Properties predicted by machine learning for materials that may not exist:

Compound & Symmetry & System & Method & Remark & (+/0) level relative to the valence band maximum [eV] \\
\hline
CoAs2 & #14 & point defect V_Co & ML-r2SCAN with HSE06 band edges & further charges may be stable & 0.23 \\
PtS & #84 & point defect Ta_i & ML-HSE06 hybrid DFT & further charges may be stable & 1.17 \\
KErO2 & R-3m & H on O's site & ML-HSE06 hybrid DFT & further charges may be stable; 4f levels left out & 4.79 \\
ordered Ga1.5Al1.5O4 & #160 & point defect H_O & ML-r2SCAN+rVV10 with HSE06 band edges & further charges may be stable & 2.32 \\